These calculated values have been blurred a little, so none is exact.

Within approximate hybrid DFT (HSE06), the binding energy (positive if they attract) (P_N(0) + S_N(+1) → P_N–S_N(+1)) for the P–S complex (PN–SN) in wurtzite gallium mononitride comes to about 0.23 eV.
With the approximate r2SCAN+rVV10 functional, the work of separation for R3c Ag3AsS3(11-20) on P-3m1 CaCd2P2(10-11) works out to about 1.6 J/m².
Note that the approximate HSE06 + spin-orbit coupling hole barrier from the first layer into the second for Hg<sub>0.5</sub>Zn<sub>0.5</sub>Se/MgS<sub>0.6875</sub>Se<sub>0.3125</sub>, coherently strained to (110)-oriented InP is 1.3 eV.
Within the approximate hybrid DFT (HSE06) approximation, the binding energy (positive if they attract) (between neutral defects) for an oxygen–titanium divacancy (VO–VTi) in anatase titanium(IV) oxide (I4<sub>1</sub>/amd, no. 141) (remark: the host may rearrange around v_O–v_Ti(0); the host may rearrange around v_Ti(0)) takes the value about 4.46 eV.
With approximate hybrid DFT (HSE06), the metastable transition level below conduction band (+2/+1) for the B–Sc complex (BC–ScSi) in 4H-carborundum (remark: B_C–Sc_Si can rearrange into a lower defect) is about 2.91 eV.
